Compound & Symmetry & System & Functional & Remark & Result \\
\hline
film of Os$_3$Ta on a-ZrO$_2$ & - & - & ML-DFT (r2SCAN) & a learned potential made the glass & work per unit area to separate the interface without relaxation 3.04 J m-2 \\
glassy W$_{0.18}$Ge$_{0.42}$Sb$_{0.14}$S$_{0.26}$ & - & - & ML-DFT (r2SCAN) & a learned potential made the glass & static relative permittivity ε$_r$ 22.2 \\
amorphous Nb49Ti36Ta15 oxide & - & - & ML-r2SCAN+rVV10 & a learned potential made the glass & volumetric mass density 4.75 g/cc \\
Ti2Pb2N & P-3m1 & (01-12) surface & ML-RPBE & - & H adsorption energy (RPBE) -0.17 eV \\
K(110) on YB-ended YB2(11−21) (aluminium diboride structure) & - & - & ML-r2SCAN+rVV10 & this method failed a lab check & work of interfacial separation per unit area 0.84 J m-2 \\
Hf$_3$Ni$_2$PdAl$_3$ & P$\bar{6}$2m & pair of Pd_Hf and Hf_Pd antisite defects, charge: 0 & ML-DFT (r2SCAN) & - & antisite pair formation energy (nearby sites) 2.07 eV \\
TmCuSn(0001) slab & P6$_3$/mmc & - & ML-DFT (PBEsol) & - & vacuum work function 2.39 eV \\
glassy As$_{0.13}$Sb$_{0.34}$Se$_{0.23}$S$_{0.3}$ & - & - & ML-r2SCAN+D3 & a learned potential made the glass & predicted electronic gap not counting tail states 1.61 eV \\